compound; space group; method; remark; result
barium nickel hydride Ba6NiH2; No. 12; ML-r2SCAN+rVV10; -; K0 10.0 GPa
amorphous SiO2/HfO2 with an oxide layer of 75% Sn and 25% Na; -; ML-r²SCAN; "a learned potential made the glass; this method failed a lab check; the HfO2 is largely crystalline"; threshold voltage shift ΔVth -0.449 V